Machine-learned estimates follow: all values approximate what the named method would give, and none is a calculation or measurement. Some random noise has been added.

Note that the ML-predicted DFT-HSE06 E_b (positive means attraction) for neutral pair from neutral constituents for a N–N defect pair (N_O–N_i) in rutile titania is about 2.64 eV.
With exchange and correlation described by ML-predicted DFT-HSE06, the binding energy (positive if they attract) (between neutral defects) for Ge on Zn's site next to interstitial Nb in wurtzite ZnO (P63mc) is 1.2 eV.
Going by ML-predicted DFT-HSE06, the binding energy for one silicon atom in place of a host S atom and bismuth occupying one S site side by side in 1L-MoS$_2$ (remark: all defects neutral) should be 0.8 eV.
The ML-predicted DFT-HSE06 number for the binding energy (positive if they attract) (between neutral defects) of W at an interstitial site complexed with Cl at an interstitial site in θ-aluminium oxide is 4.6 eV.
System: a cluster of four As substituted next to a vacancy in Si-I with tantalum at an interstitial site attached; functional: ML-predicted DFT-HSE06; interstitial trapping energy (energy before capture minus energy after, neutral charge states throughout): 1.3 eV.
Next is an extra chromium atom between lattice sites where MgPd (relaxed from COD 1538006) meets Si(111) (remark: an idealized interface), where ML-predicted DFT-r2SCAN puts the segregation energy per dopant atom at about -1.0 eV.
Property: minimum segregation energy (interface minus semiconductor interior, at the most favourable site); system: a single vanadium interstitial at the ScGe (CrB type)/SiGe(110) interface (remark: an idealized interface); ML-predicted DFT-r2SCAN value: -1.2 eV.
Estimated work of adhesion (energy per area to part the interface into relaxed surfaces, leaving the impurity where the energy is lower) for Co(0001)/X1 oxyorthosilicate-type La$_2$SiO$_5$(100) with 9.5 hydrogen atoms per square nanometre between film and substrate (remark: not checked against measurements) (ML-predicted DFT-r2SCAN): about 0.43 J/m^2.
ML-predicted DFT-r2SCAN segregation energy (negative when the best interface site is more stable than a site inside the semiconductor) for platinum at an interstitial site at the interface that Si(001) forms with CoAl (remark: an idealized interface): -2.42 eV.
At the ML-predicted DFT-r2SCAN level, the bulk-to-interface transfer energy (dopant energy at the best interface site minus that in the semiconductor) for substitutional selenium at the junction of Hf$_2$Cu (relaxed from COD 1524980) and Si(110) (remark: an idealized interface) is -2.2 eV.
The table lists the ML-predicted DFT-HSE06 neutral complex binding energy for a defect pair in 1L-MoS$_2$ with oxygen substituting for S next to an extra titanium atom on the monolayer as 1.88 eV.
In the ML-predicted DFT-HSE06 description of platinum at an interstitial site held at the dopant-decorated vacancy Zn4V in α-germanium, the neutral-interstitial binding energy is 2.5 eV.
Modelling the Mg(0001)-on-B-terminated aluminium diboride-type ScB$_2$(11$\bar{2}$1) interface carrying a sheet density of 7.2e14 oxygen atoms per cm² (remark: not checked against measurements) with ML-predicted DFT-r2SCAN, one finds that the relaxed adhesion energy (work per area to split the interface, minimized over which surface keeps the impurity) is 2.1 J/m^2.
As for a pair made of a missing gallium atom and a substitutional palladium impurity at the gallium site in CuAu-I ordered In₀.₅Ga₀.₅As (alloy with ordered site occupancy), the complex binding energy (positive if bound) for neutral defects with ML-predicted DFT-HSE06 comes out at 1.39 eV.
Within the ML-predicted DFT-r2SCAN approximation, the interfacial segregation energy (energy at the preferred interface site, taking the semiconductor interior as zero) for one gold atom in an interstitial position at the boundary between Si(001) and a film of Pt$_2$Ge (Fe2P type) (remark: an idealized interface) takes the value about -2.83 eV.
In the ML-predicted DFT-HSE06 description of a titanium–chlorine defect pair (Ti_Ga–Cl_Sb) in gallium(III) antimonide-I, the binding energy of the complex (neutral pair from neutral constituents, energy released on pairing) is 1.0 eV.
Entry for a vacancy whose nearest neighbours include two C and one P in Si (remark: all defects neutral): ML-predicted DFT-HSE06 cumulative binding energy = 2.3 eV.
